{"compound": "BaY2CoO5", "space_group": "Pnma", "method": "ML-HSE06", "ρ [g/cm^3]": 6.06}